Surrogate-model predictions

| formula | method | remark | work of separation [J/m²] |
|---|---|---|---|
| cubic NaBr(100) covered by hexagonal Sc2O2S(0001) | estimated r2SCAN+rVV10 | - | 0.3 |
| cubic Ti2C(111) covered by cubic LaB6(111) | estimated r2SCAN+rVV10 | - | 3.8 |
| Tl(0001)/MoB2(10−14) | estimated r2SCAN+rVV10 | this method has passed no lab check, and failed one on pairs that react | 1.6 |
| rhombohedral MgCN2(11-20) covered by orthorhombic Co2Si(001) | estimated r2SCAN+rVV10 | this method failed a lab check: work of separation | 0.9 |